Machine-learning estimates, not calculations

Calculations on H on the C sublattice next to an interstitial Cu atom in 3C-SiC in F-43m with ML-estimated HSE06 (remark: shallow levels aren't counted) yield a distance of the +2/+1 level below the conduction band of 2.23 eV.
With ML-HSE06, we obtain for the nearest-neighbour pair of a single As atom replacing Ti and a single P atom replacing Ti in rutile TiO2 a complex binding energy for total charge 0 of 0.31 eV.
With ML-HSE06, we obtain for a nearest-neighbor pair of substitutional P on the O sublattice and Li replacing a Si atom in α-quartz SiO2 in P3221 an energy gain upon Li_Si(-1) + P_O(+1) → Li_Si–P_O(0) of 6.43 eV.
With ML-HSE06, we obtain for Hf on Ga's site next to interstitial N in wurtzite GaN a binding energy (positive if they attract) (between neutral defects) of 2.07 eV.
With ML-HSE06, we obtain for C at an interstitial site immediately neighbouring Ca occupying one Hf site in monoclinic HfO2 a binding energy for Ca_Hf(-2) + C_i(-1) → Ca_Hf–C_i(-3) of 0.03 eV.
With ML-predicted HSE06, we obtain for a manganese atom at an interstitial site beside niobium replacing a zirconium atom in monoclinic ZrO2 a binding energy (positive if they attract) (between neutral defects) of 0.39 eV.
Calculations on P replacing a Ce atom next to Si in place of one Ce atom in fluorite CeO2 with surrogate HSE06 yield a binding energy of the pair in charge state -3 of 0.63 eV.
With surrogate HSE06, we obtain for a complex of interstitial Fe and Pd occupying one Si site at nearest-neighbour separation in diamond cubic Si in Fd-3m (remark: shallow levels aren't counted) a thermodynamic charge transition level (+1/0) from the valence band of 0.46 eV.
Calculations on the first-neighbour pair formed by Ti on the Al sublattice and substitutional Ta on the Al site in alpha-Al2O3 in R-3c with estimated HSE06 yield a binding energy for Ta_Al(+2) + Ti_Al(0) → Ta_Al–Ti_Al(+2) of 0.19 eV.
Calculations on Ti on the Ga site beside a B atom occupying a Ga site in zinc-blende GaAs in F-43m with estimated HSE06 (remark: shallow levels aren't counted) yield a +1/0 level, VBM-referenced of 0.61 eV.
Calculations on Ti on the Ga sublattice and Ag occupying one Ga site side by side in β-Ga2O3 with surrogate HSE06 yield a complex binding energy for total charge -1 of 1.1 eV.
Calculations on Sr in place of one Ga atom paired with a missing Ga atom in InGaZnO4 in P2/m (an ordered alloy) with estimated HSE06 (remark: shallow levels aren't counted) yield a ε(-3/-4) referenced to the valence band edge of 2.38 eV.
Calculations on Si on O's site next to interstitial Li in hexagonal La2O3 with ML-estimated HSE06 yield an association energy for Si_O(0) + Li_i(+1) → Si_O–Li_i(+1) of 0.37 eV.
With surrogate r2SCAN, we obtain for Fe atom at an interstitial site with charge +1 in YF3 in Pnma (orthorhombic) a diffusion barrier of 1.15 eV.
With ML-predicted HSE06, we obtain for Si on Sr's site next to interstitial Na in antiferrodistortive SrTiO3 a pair binding energy for a Fermi level at the host's own trapped hole's level of 0.32 eV.
Calculations on Te on O's site next to a vacancy of O in HfSiO4 in I41/amd with ML-HSE06 (remark: shallow levels aren't counted) yield an energy of the +3/+2 transition above the valence band top of 1.04 eV.
Calculations on substitutional Ti on the Ge sublattice beside a C atom occupying a Ge site in hexagonal GeO2 with ML-estimated HSE06 yield a complex binding energy for total charge +1 of 0.53 eV.
With surrogate HSE06, we obtain for a complex of Si replacing a C atom and a K atom at an interstitial site in C in Fd-3m a binding energy for all-neutral constituents of -0.19 eV.
With ML-predicted HSE06, we obtain for the nearest-neighbour configuration of Ge substituting for Ca and the F vacancy in fluorite CaF2 (remark: shallow levels aren't counted) a transition level above valence band (-1/-2) of 8.03 eV.
Calculations on Hf on Mo's site next to N on S's site in 2H-MoS2 with surrogate HSE06 yield a binding energy (positive if they attract) (between neutral defects) of 0.48 eV.
With surrogate HSE06, we obtain for a Ti_Be substitution beside barium on the beryllium site in bromellite (BeO) (remark: shallow levels aren't counted) an energy of the +2/+1 transition above the valence band top of 4.11 eV.
Calculations on Ta on Hf's site next to interstitial Li in Hf0.5Zr0.5O2 in hafnia's polar orthorhombic form, with Hf and Zr in alternate (001) planes with ML-estimated HSE06 yield a binding energy (positive if they attract) (Ta_Hf(-3) + Li_i(-1) → Ta_Hf–Li_i(-4)) of 0.82 eV.
With ML-estimated HSE06, we obtain for a nickel interstitial beside lutetium on the silicon site in Si2N2O in Cmc21 a binding energy (positive if they attract) (between neutral defects) of 2.56 eV.
With ML-HSE06, we obtain for Ca on In's site next to S on O's site in bixbyite In2O3 a Fermi-level-dependent binding energy at the conduction band's bottom of 0.06 eV.